Surrogate-model predictions

formula; method; remark; work of separation [J/m²]
Rh(111) on VSi2(0001) (C40 structure); ML-r2SCAN+rVV10; this method has passed no lab check, and failed one on pairs that react; 4.84
Pm3̄m TiTc(111) on top of C2/c YNbO₄(221̄); ML-r2SCAN+rVV10; this method failed a lab check: work of separation; 1.69
Fm3̄m Rh(110) on top of P4/mmm FePt(001); ML-r2SCAN+rVV10; -; 4.51
Pm3̄m YB₆(111) on top of P6/mmm YB₂(101̄1); ML-r2SCAN+rVV10; -; 2.59
Fd3̄m Ge(111) on top of Cmcm La₃TaO₇(110); ML-r2SCAN+rVV10; -; 1.57
Sn(100) on Sn-terminated SrSnO₃(010) (orthorhombic perovskite type); ML-r2SCAN+rVV10; this method failed a lab check: a work of adhesion's change between two substrates; 1.09
R-3c InF3(10-14) on P2/c ScTaO4(110); ML-r2SCAN+rVV10; -; 2.32
P4̄2₁c Pd₄S(110) on top of P4/mmm FeNi(001); ML-r2SCAN+rVV10; -; 3.76
RuAl(110) on YF₃(010) (β-YF3 type); ML-r2SCAN+rVV10; this method failed a lab check: a work of adhesion's change between two substrates; 0.42
Fddd BaAu2P4(011) on Fm-3m HgF2(111); ML-r2SCAN+rVV10; -; 1.87
P-3m1 PtTe2(0001) on Fm-3m Ac(111); ML-r2SCAN+rVV10; -; 1.98
Fm3̄m PrH₂(110) on top of P3̄m1 CaCd₂As₂(0001); ML-r2SCAN+rVV10; this method failed a lab check: work of separation; 1.15